Estimates, from a fitted model

ML-estimated band gap [eV]
Ga0.12In1.88Se3 1.81
C0.94Ge0.06Te2 1.40
La3CuSnS7 2.31
La1.14Ti3Bi2.86O12 (Aea2) 3.74
K6TaNbS8 (P-4m2) 2.85
Li0.02Ca0.01ScCu0.98O2 3.92
Ag2ZrF2Te0.8S1.2O6 3.17
ErP2BiO8 4.41
Ca2SrSbAs 1.67
MoOF 1.97
NaZn2B3O7 3.65
BaFeNO 1.03
Sr2ZnMg2(SO)2 3.72
In0.98Ga0.02As 0.42
KZn4Ga5S12 3.20
Ga3AgAs1.96P0.04Se2 1.20
CuIn0.4Al0.6Se2 1.77
Ta4Zn2GaO12 3.86
AsOsSe0.5S0.5 1.10
C18H42Bi2I9O3 1.90
SbTe0.7Se0.3Br 1.45
AlAs0.5Sb0.5 1.69
Sr2Na0.97K0.03SiO4H 5.64
B0.01C0.99 5.06
HoMnS3 1.25
PrLiSe2 2.39
RbAg2Sb 0.85
Ga1.86Cu0.14S2.9 2.59
Ca2MgTe0.9Os0.1O6 2.73
Ag2Al0.2In1.8GeSe6 1.60
In4Bi3Te0.01S9.99 1.40
AgCl0.75I0.25 2.72